Estimates from a network trained on simulations (not first-principles results):

With ML-r2SCAN+rVV10 with HSE06 band edges, we obtain for monolayer GaTe on CoSi2(111) (remark: this method failed a lab check) an electron barrier height of 1.3 eV.
With ML-DFT (r2SCAN), we obtain for the (110) surface of Ba3Fe2N4 (Pnna) an E_vac − E_VBM of 1.7 eV.
Calculations on a PrNbO4(010)/MoSe2(0001) junction with ML-r2SCAN+rVV10 with HSE06 band edges (remark: 4f levels left out) yield a VBO (PrNbO4 − MoSe2) of -2.6 eV.
With ML-HSE06 + spin-orbit coupling, we obtain for the In0.3125Al0.125Ga0.5625P0.4375Sb0.5625/In0.5625Ga0.4375P0.375Sb0.625 heterojunction on a (001) In0.25Ga0.75Sb substrate (remark: this method failed a lab check) a CBO (In0.5625Ga0.4375P0.375Sb0.625 − In0.3125Al0.125Ga0.5625P0.4375Sb0.5625) of -0.2 eV.